Neural-network predictions for materials that may not exist (not first-principles results)

With ML-r2SCAN+rVV10, we obtain for NaKI<sub>3</sub> (sodium potassium iodide) (R3) an electron band mass of 3.0 m0.
With ML-DFT-r2SCAN, we obtain for LiCu<sub>2</sub>Zn<sub>2</sub> intermetallic (Cmcm) an E<sub>f</sub> of -0.13 eV per atom.